Learned estimates of DFT results for possibly hypothetical materials (not first-principles results):

[ML-DFT-PBEsol] MnCuSb2 [#221]: resistivity ρ at 300 K = 25.7 μΩ cm
[ML-r2SCAN+rVV10] amorphous Te64Y21Zr15 oxynitride with 12% N (remark: a learned potential made the glass): density = 5.37 g/cc
[ML-r2SCAN+rVV10 with HSE06 band edges] R-3m Bi2GeTe4(0001) on Fm-3m Xe(110): valence band lineup (Bi2GeTe4 measured from Xe) = 3.03 eV
[ML-hybrid DFT (HSE06)] BaLaInO4 [#102]: ΔEf = -2.60 eV atom⁻¹
[ML-DFT (r2SCAN)] RuRhO2 [#166]: resistivity ρ at 300 K = 8.5 μΩ cm
[ML-hybrid DFT (HSE06)] ordered In0.5Ga0.5Sn [#122]: estimated band gap Eg = 0.00 eV
[ML-DFT (r2SCAN)] Bi3Ta/amorphous ZrO2 (remark: a learned potential made the glass): work of separation W_sep without relaxation = 0.28 J/m^2
[an ML model of the study of a defect (r2SCAN+rVV10, against HSE06's band edges)] ordered Sn0.5Ge0.5Te [#6], Fe_Sn center (remark: further charges may be stable): defect formation energy (DFE) with EF at the center of the band gap, under defect-favoring growth conditions = 0.63 eV